Estimated by a model fitted to DFT

Fm-3m YB12(111) on P6/mmm MgB2(10-10) by ML-estimated r2SCAN+rVV10 → work of separation 3.9 J/m2